Estimates, from a fitted model

# ML-estimated electrical resistivity [μΩ cm]; ML-estimated enthalpy of formation [eV/atom]
DyPd6GaSi5 (P6/mmm) | 39 -0.70
V6Te2Co | 120 -0.26
Sr3Fe4Si13 | 180 -0.34
Al2Ni | 9 -0.47
AlCo2B2 | 59 -0.39
Ag6Al5 | 12 -0.07
CaCr2As2 | 51 -0.60
CaOs4As12 | 732 -0.35
Gd3Bi2Rh2 | 170 -0.8
PrRh2B2 | 48 -0.70
Ru0.28Pd1.72 | 17 0.05
BaMg3 | 54 -0.08
Zr1.05TiSb0.75As0.25 | 90 -0.8
YPdP | 130 -1.4
IrP | 73 -0.60
Ge2SiPt | 64 -0.28
Fe0.56PTa1.44 | 130 -0.75
ZrTi2 | 62 -0.04
Sc5Ge2.2Si0.8 | 120 -1.0
CeCr2Ge2C | 120 -0.43
Ca3N | 14 -0.68
LuOs3P2 | 140 -0.60
Eu3Sn13Ir4 (Pm-3n) | 120 -0.53
Tl(NiO)2 | 54 -0.9